Machine-learning estimates for possibly hypothetical materials.

We ran ML-r2SCAN meta-GGA on the aluminum–molybdenum anti-site defect pair in Al12 Mo1 [Im-3, cubic] (charge: 0) and found that its energy cost of swapping two nearby atoms is 1.95 eV.
When a missing Te atom in Ag1 Se2 Sr1 Te1 Y1 [Cmcm, orthorhombic] (in the growth environment that most promotes this defect) is calculated with ML-r2SCAN+rVV10 with HSE06 band edges (remark: further charges may be stable), the defect formation energy with EF halfway between the VBM and CBM is 2.51 eV.
When Ni1 O8 P2 Pb2 [P21/c, monoclinic] is calculated with ML-evGW0, the estimated band gap is 5.39 eV.
When the Sb(01-12)/ZrS2 monolayer junction is calculated with ML-r2SCAN+rVV10 with HSE06 band edges (remark: this method failed a lab check), the n-type Schottky barrier height is 0.27 eV.
We ran ML-r2SCAN meta-GGA on the (100) surface of Cs4SeCl3 [I-43m] and found that its ionization energy is 3.30 eV.
When Ga8SbAs7 [Pmn21] is calculated with ML-r2SCAN meta-GGA, the bulk modulus is 69 GPa.
We ran ML-r2SCAN+rVV10 on K2 Na4 O5 Zn2 [P42/mnm, tetragonal] and found that its estimated band gap is 1.99 eV.
We ran ML-r2SCAN meta-GGA on crystalline Zr3ScC4 on amorphous ZrO2 with 4.5 O/nm² between them (remark: a learned potential made the glass; this method failed a lab check) and found that its Φm,eff is 3.58 eV.